These calculated values have been blurred a little, so none is exact

- wurtzite GaN, Ni(i) carrying total charge +2, unpaired electrons: 2: approximate r2SCAN migration barrier (within the (0 0 1) plane) 1.49 eV
- monoclinic HfO2, Al_Hf substitutional defect immediately neighbouring a single S atom replacing O: approximate HSE06 (remark: a level of Al_Hf–S_O may be missing) ε(+3/-1) referenced to the valence band edge 2.14 eV
- SiC [P63mc], interstitial Ga with charge +1, 4H: approximate r2SCAN migration barrier (within the (0 0 1) plane) 1.82 eV
- HfZrO4 [Pc], substitutional scandium on the hafnium sublattice next to a V_O vacancy, an ordered alloy: approximate HSE06 distance of the +2/+1 level below the conduction band 5.59 eV
- α-Al2O3, V_Al defect directly beside La on the Al sublattice: approximate HSE06 (remark: La_Al–v_Al can rearrange into a lower defect; v_Al can rearrange into a lower defect) complex binding energy, La_Al(0) + v_Al(-1) → La_Al–v_Al(-1) 1.91 eV
- wurtzite AlN, substitutional Ge on the Al sublattice paired with Zr at an Al site: approximate HSE06 (remark: the host may rearrange around Ge_Al–Zr_Al(-2)) binding energy of the pair in charge state -2 1.3 eV